Estimates, from a fitted model

For each compound: ML-estimated electronic dielectric constant; ML-estimated formation enthalpy [eV per atom]; ML-estimated forbidden gap [eV]; ML-estimated Young's modulus [GPa]; ML-estimated total thermal conductivity [W/(m K)]
Sc$_{0.6}$Y$_{1.4}$O$_3$ | 3.6, -3.96, 5.70, 190, 8.7
Mn$_{1.84}$Al$_{0.32}$Si$_{0.84}$S$_{3.84}$O$_{0.16}$ | 5.8, -1.07, 2.93, 69, 1.81
Dy4CuBi2O10 | 4.7, -2.73, 2.15, 140, 1.82
TlI0.2Br0.8 | 5.8, -0.84, 2.66, 23.6, 0.354
Ni$_{0.2}$Zn$_{0.8}$F$_2$ | 2.2, -2.56, 6.62, 107, 3.69
Al0.4In0.6N | 5.3, -0.68, 2.38, 203, 20.4
Dy$_2$O$_7$Zr$_2$ | 4.2, -3.83, 4.77, 232, 1.94
Al$_2$In$_2$Se$_4$Te$_3$Zn | 6.6, -0.72, 2.05, 47.3, 1.12
Sr3Mg2O5 | 3.4, -3.06, 5.75, 162, 4.29
Ca$_2$Ga$_2$MgSb$_4$ | 13, -0.62, 0.52, 59, 1.64
GeP$_2$Sr | 9, -0.69, 1.62, 63, 5.4
NbO$_5$Ta | 4.4, -2.93, 3.55, 156, 2.98
Al$_5$O$_{12}$Sm$_3$ | 3.4, -3.65, 6.03, 262, 8.3
Ga$_2$K$_3$Rb$_2$S$_8$Sb | 3.8, -1.16, 2.69, 25.6, 0.76
BaEr$_2$K$_2$Se$_5$ | 5.0, -2.03, 2.93, 60, 1.76
IrBr4 | 6.3, -0.32, 1.10, 21.3, 1.42
Bi$_{0.21}$Y$_{0.79}$VO$_4$ | 4.3, -2.91, 3.04, 119, 3.61
K$_{0.9}$Rb$_{0.1}$InBr$_4$ | 2.9, -1.38, 3.83, 13.4, 0.57
KFe(MoO4)2 | 3.7, -1.98, 2.23, 46.6, 2.67
Cr$_2$HgS$_{3.6}$Se$_{0.4}$ | 9, -0.74, 1.26, 79, 1.93
Dy$_2$Mn$_3$Pb$_2$S$_{14}$Sb$_4$ | 10, -0.89, 1.12, 61, 0.74
AgS$_2$Sc | 7.5, -1.43, 2.07, 71, 1.37
In$_4$PbS$_7$ | 7.9, -0.69, 1.80, 62, 1.04
ClLuO$_7$Tb$_4$ | 3.7, -3.78, 5.12, 150, 2.74
Cu2ZnSnS0.63Se3.37 (space group I-4) | 9, -0.50, 1.06, 68, 2.48
BaF$_7$Sb | 2.1, -3.08, 6.43, 51, 1.74
CaSn10N14 | 6.6, -0.11, 1.82, 235, 16.7
Fe$_{0.9405}$OYb$_{0.0495}$ | 6.6, -1.54, 1.20, 138, 4.46
Cl$_{16}$Ga$_3$K$_5$Pd | 2.8, -1.69, 2.34, 18.2, 0.81
Ba$_{0.8}$Mg$_{0.2}$O | 3.7, -2.89, 4.24, 98, 1.35
P$_3$Rb | 5.3, -0.33, 2.14, 19.2, 1.89
orthorhombic Ge$_{0.98}$Hg$_{0.02}$ (space group Cmcm, #63) | 18, 0.04, 0.64, 99, 11.2